crystal; symmetry; theory; RI at 589 nm (along c)
Cu3KSe2; P-3m1; ML-r²SCAN+rVV10 shifted to the HSE06 gap; 2.29
La8O24Te3W; R3; ML-r²SCAN shifted to the HSE06 gap; 2.04
Cu2C3N3H3I2; Cmc2_1; ML-r²SCAN shifted to the HSE06 gap; 2.25
K2O12SnTe3; R-3m; ML-r²SCAN shifted to the HSE06 gap; 1.85
BiF6LiZn; P4_2nm; ML-r²SCAN+U shifted to the HSE06 gap; 1.64
Bi2NiO6Si; R3; ML-r²SCAN+U shifted to the HSE06 gap; 2.33
Ba2CaSb2; Ibam; ML-r²SCAN+rVV10 shifted to the HSE06 gap; 3.71
Cl4CrK2; P4/mmm; ML-r²SCAN+U+rVV10 shifted to the HSE06 gap; 1.62